Learned estimates of DFT results for known or invented materials (not simulated directly):

ReMo2Ba4O12 (#166) | ML-r²SCAN+U and HSE06 | ionic permittivity: 26
Ba5(BO3)3F (C2221) | ML-r²SCAN | ionic permittivity: 10
HgSe2 (Pna21) | ML-r²SCAN | ionic permittivity: 9
ordered InSb0.5P0.5 (#122) | ML-r²SCAN and r²SCAN+rVV10 | ionic permittivity: 2.7